Approximate values from a learned model for possibly hypothetical materials (not first-principles results)

formula	method	remark	estimated E_g (Tauc) [eV]
amorphous titanium niobium silicon oxide (Nb/(Ti+Nb+Si) = 0.4, Si/(Ti+Nb+Si) = 0.18)	ML-r²SCAN with HSE06's shift	a learned potential made the glass; this method failed a lab check	4.2